formula & space group & case & functional & remark & result \\
\hline
GaS2 & Pnnm & - & ML-r²SCAN & - & mean electron mass 0.48 m_e \\
Ca6CrSiMoO12 & Cmcm & - & ML-r²SCAN+rVV10 & without LO-TO splitting & top optical phonon 935 cm-1 \\
TaVI$_{6}$ & R3 & (11-23) surface plane & ML-r²SCAN & - & surface energy 0.07 J/m2 \\
amorphous Si$_{26.9}$La$_{9.4}$O$_{55.4}$N$_{8.3}$ & - & - & ML-r²SCAN+rVV10 & a learned potential made the glass & formation energy -2.92 eV/atom \\